ML-r2SCAN on a learned potential's paths gives vacancy-mediated Ag self-diffusion in AgB4O6F [C2] (ion charge: 1, path: the easiest) a migration barrier of 0.7 eV. ML-DFT-r2SCAN predicts that K2MgAu2 [Immm] has a resistivity ρ at 300 K of 18 μΩ-cm. ML-r2SCAN with hybrid band edges predicts that WS2 monolayer with an a-Ti0.6Si0.4O2 overlayer (remark: a learned potential made the glass; this method failed a lab check) has a CBO (barrier for electrons) of 0.6 eV. ML-r2SCAN with HSE06's shift gives amorphous In–Sb–S (14 at.% In, 6 at.% Sb and 80 at.% S) (remark: a learned potential made the glass; this method failed a lab check) an estimated optical gap E_opt from Tauc extrapolation of 1.8 eV. ML-G0W0 with spin-orbit coupling gives magnesium selenide [Fm-3m] an estimated electronic band gap of 3.3 eV. ML-DFT-PBEsol predicts that a (110) slab of TaHfZn4 [P4/mmm] has an E_vac − E_F of 4.5 eV. ML-HSE06 + spin-orbit coupling gives Al0.75Ga0.25As/In0.5625Al0.0625Ga0.375As0.625P0.375 on Al0.75Ga0.25As(001) (remark: this method failed a lab check) a conduction band discontinuity ΔE_c (positive if higher in In0.5625Al0.0625Ga0.375As0.625P0.375) of -0.5 eV. ML-DFT-HSE06 predicts that Se on Zn's site in ZnBeSe2 [Pmn21] (remark: further charges may be stable) has a charge-state transition level (0/1+) referenced to the VBM of 0.5 eV. ML-r2SCAN+rVV10 predicts that InTi4Se8 [R-3m] has an estimated electronic band gap of 0.0 eV. ML-DD-RSH-CAM with spin-orbit coupling predicts that Li4Gd2H3ClO6 [Fdd2] has an estimated electronic band gap of 7.9 eV. ML-RPBE predicts that a (01-15) slab of La2AgAl3 [R-3m] has a ΔE_N (RPBE) of -1.5 eV. ML-DFT-r2SCAN predicts that a neutral Au vacancy in Sc3Au4Ga2 [P-62m] (Au-rich limit) has an E_form of 1.6 eV. ML-DFT-r2SCAN predicts that Mn2As9Tl [P4/mmm] has a bulk modulus K of 45 GPa. ML-r2SCAN+rVV10 predicts that Pr2TiO5 [Pnma] has a ΔH_f of -3.7 eV/atom. ML-r2SCAN+rVV10 with HSE06 band edges gives Fm-3m Pt(111) on Pm-3m CsPbF3(100) (remark: this method failed a lab check) an n-type barrier height of 2.5 eV. ML-DFT-r2SCAN predicts that amorphous SiTaLaOx (Si:Ta:La = 55:38:7) (remark: a learned potential made the glass) has an estimated E_g including tail states of 4.0 eV. ML-DFT-r2SCAN gives Mg5Be6In [Immm] a bulk modulus K of 63 GPa. ML-DFT-r2SCAN predicts that Ca4SbPO [I4mm] has a shear modulus μ of 39 GPa. ML-DFT-r2SCAN predicts that a (11-20) slab of Ir3Be2Al [P-3m1] has an E_vac − E_F of 5.1 eV. ML-DFT-r2SCAN predicts that Rh3AuAl2 [P4/mmm] has a bulk modulus K of 208 GPa. ML-DFT-r2SCAN predicts that the ZrOs/Si(111) metal-semiconductor junction, with segregated Se has a specific interfacial energy of 0.4 J/m². ML-r2SCAN+U gives a neutral O vacancy in double perovskite La2CoTiO6 (O-rich limit) an E_form of 6.2 eV. ML-r2SCAN+rVV10 with HSE06 band edges predicts that MoSe2 monolayer in contact with Mo(110) (remark: this method failed a lab check) has an n-type barrier height of 0.8 eV. ML-DFT-r2SCAN gives a (101) slab of trihafnium tetranitride [Pnma] an ionisation energy of 5.2 eV.